A fitted model's guesses for real and hypothetical materials:

## Ge(111) with a PdCu₃ overlayer
ML-r²SCAN with HSE06 band edges results
remark: this method failed a lab check
electron barrier: 0.64 eV

## AgNbO₃/Sr₀.₅Pb₀.₅Zr₀.₂₅Hf₀.₇₅O₃ heterojunction, (001) orientation, at the in-plane lattice constant of BaZr₀.₅Sn₀.₅O₃
an ML model of a dielectric-dependent hybrid + SOC results
remark: this method failed a lab check
hole barrier from the first layer into the second: -0.01 eV